crystal; symmetry; system; functional; electron affinity [eV]
CaZn3O4; Pm-3n; (100) surface, from the bulk band edges; ML-r2SCAN+U; 3.19